These calculated values have been blurred a little, so none is exact

F on O's site next to N on O's site in cubic Sc2O3 [Ia-3] was studied in approximate HSE, where its pair binding energy (positive = bound) for (F_O-N_O)[+3] from F_O[+1] + N_O[+2] equals -0.11 eV.
A complex of In at the Ga position and H in an interstitial position (In_Ga–H_i) in zincblende gallium arsenide was studied in approximate HSE, where its pair binding energy (positive = bound) for (In_Ga-H_i)[+1] from In_Ga[0] + H_i[+1] equals -0.31 eV.
Within approximate HSE, a complex of substitutional Pt and F in an interstitial position (Pt_Si–F_i) in silicon-I is found to have a pair binding energy (positive = bound) for (Pt_Si-F_i)[0] from Pt_Si[-1] + F_i[+1] of 1.22 eV.
Within approximate HSE, Mg on Al's site next to a vacancy of N in wurtzite AlN [P63mc] is found to have a pair binding energy (positive = bound) for (Mg_Al-V_N)[+1] from Mg_Al[-1] + V_N[+2] of 1.78 eV.
Within approximate HSE, a complex of Al at the Ga position and antisite Zn on the Ga sublattice (Al_Ga–Zn_Ga) in IGZO [P2/m] (an ordered alloy) is found to have a pair binding energy (positive = bound) for (Al_Ga-Zn_Ga)[-1] from Al_Ga[0] + Zn_Ga[-1] of 0.15 eV.
Within approximate HSE, a complex of C at the O position and N at the O position (C_O–N_O) in α-quartz silica (remark: C_O–N_O(-1) has rearranged away from the named sites; C_O–N_O(-1) may not be converged) is found to have a pair binding energy (positive = bound) for (C_O-N_O)[-1] from C_O[0] + N_O[-1] of 1.19 eV.
A complex of Al at the Ti position and Nb at the Ti position (Al_Ti–Nb_Ti) in anatase titanium dioxide was studied in approximate HSE, where its pair binding energy (positive = bound) for EF = Ev + Eg/2 equals 0.5 eV.
Within approximate HSE, a complex of Be at the B position and C at the B position (Be_B–C_B) in h-boron nitride [P6_3/mmc] is found to have a pair binding energy (positive = bound) for neutral pair from neutral constituents of 3.99 eV.
Within approximate HSE, a complex of Ag at the Zn position and the Zn vacancy (Ag_Zn–V_Zn) in zincite (zinc oxide) is found to have a pair binding energy (positive = bound) for (Ag_Zn-V_Zn)[-1] from Ag_Zn[0] + V_Zn[-1] of 1.23 eV.
A complex of Re at the Mo position and the S vacancy (Re_Mo–V_S) in molybdenite (molybdenum disulfide) [P6_3/mmc] was studied in approximate HSE (remark: the donor level of Re_Mo is probably too deep), where its pair binding energy (positive = bound) for (Re_Mo-V_S)[+1] from Re_Mo[+1] + V_S[0] equals 0.21 eV.
Within approximate HSE, a complex of B at the Si position and O at the N position (B_Si–O_N) in beta-silicon nitride [P6_3/m] (remark: the host may rearrange around O_N(0)) is found to have a pair binding energy (positive = bound) for neutral pair from neutral constituents of 5.16 eV.
Within approximate HSE, a complex of the C vacancy and H in an interstitial position (V_C–H_i) in zincblende silicon carbide is found to have a pair binding energy (positive = bound) for (V_C-H_i)[0] from V_C[+1] + H_i[-1] of 1.96 eV.
A complex of Al at the In position and Mo at the In position (Al_In–Mo_In) in bixbyite indium oxide [Ia-3] was studied in approximate HSE, where its pair binding energy (positive = bound) for neutral pair from neutral constituents equals 0 eV.
Ti on Hf's site next to interstitial N in monoclinic HfO2 [P21/c] was studied in approximate HSE (remark: Ti_Hf–N_i can rearrange into a lower defect; N_i can rearrange into a lower defect), where its pair binding energy (positive = bound) for (Ti_Hf-N_i)[+2] from Ti_Hf[0] + N_i[+2] equals 0.2 eV.
A complex of Be at the In position and C at the P position (Be_In–C_P) in zincblende indium phosphide [F-43m] was studied in approximate HSE (remark: Be_In–C_P(+3) has rearranged away from the named sites), where its pair binding energy (positive = bound) for (Be_In-C_P)[+3] from Be_In[-1] + C_P[-1] + 5 h⁺ equals 0.86 eV.
Within approximate HSE, Si on Al's site next to interstitial H in alpha-Al2O3 [R-3c] (remark: Si_Al–H_i(-2) has rearranged away from the named sites) is found to have a pair binding energy (positive = bound) for (Si_Al-H_i)[-2] from Si_Al[-1] + H_i[-1] of 1.47 eV.
A complex of P at the Ge position and O in an interstitial position (P_Ge–O_i) in zincblende Si0.5Ge0.5 (an ordered alloy) was studied in approximate HSE, where its pair binding energy (positive = bound) for p-type limit, EF = Ev equals 0.19 eV.
Within approximate HSE, a complex of Al at the Zr position and Y at the Zr position (Al_Zr–Y_Zr) in monoclinic zirconia [P2_1/c] is found to have a pair binding energy (positive = bound) for EF = Ev + Eg/2 of 0.05 eV.